A fitted model's guesses (not simulated directly).

Ga₂S₃ (#9), silicon on the gallium site / ML-HSE06 (remark: further charges may be stable) / (+1/0) level relative to the valence band maximum 2.38 eV
Ag(111)/Na₂O(111) (antifluorite type) / ML-r2SCAN+rVV10 (remark: this method failed a lab check) / W_sep 0.50 J/m^2